Estimates from a network trained on simulations for possibly hypothetical materials (not calculations):

When Ce4Ni3Pd [#25] is calculated with ML-r2SCAN, the maximum local magnetic moment is 0.85 Bohr magnetons.
We ran ML-r2SCAN+U on CaYTbO4 [#1] and found that its energy offset of the second conduction band from the first is 0.28 eV.
When interstitial Ag in CuAs2O4 [P42/mbc] is calculated with ML-r2SCAN, against HSE06's band edges, the deepest defect level measured from the nearest band edge is 1.09 eV.
When Y4Pt3Ag [#166] is calculated with ML-r2SCAN, the second-order elastic constant C11 is 155 GPa.
We ran ML-r2SCAN on CaMgSnO4 [#74] and found that its vibrational contribution to the free energy at 100 K is 64.7 meV atom⁻¹.
We ran ML-r2SCAN+SOC on CsNaBeH4 [#63] and found that its k-linear spin-splitting coefficient of the valence band is 0.0000 eV Å.
We ran ML-r2SCAN on Pu4PdAsSe2 [#10] and found that its bare conduction-electron plasma energy E_p is 1.32 eV.
We ran ML-r2SCAN on Bi3Al5O12 [#230] (temp. 300 K) and found that its heat capacity at constant volume (C_v) is 2.73 MJ/(m³ K).
We ran ML-r2SCAN on Zr2GaAl2 [#71] and found that its ε″ (interband, 0.5 eV) is 33.2.
We ran ML-r2SCAN+rVV10 shifted to the HSE06 gap on Y2Ag2SnPbCl12 [#13] and found that its long-wavelength refractive index is 1.93.
When C18H13VO [C2/c] is calculated with ML-r2SCAN+rVV10, the mean atomic volume is 9.65 Å^3/atom.
We ran ML-r2SCAN on orthorhombic praseodymium scandate and found that its phonon band center is 324 cm-1.